Estimated by a model fitted to DFT

At the estimated r2SCAN meta-GGA level, Ni hopping between interstitial positions in 4H-SiC (charge state +2) shows a migration barrier of 2.27 eV.

According to surrogate HSE06 hybrid DFT, the Si–Li complex (Si_N–Li_i) in wurtzite GaN (remark: shallow levels aren't counted) has a transition level above valence band (+4/+2) of 0.05 eV.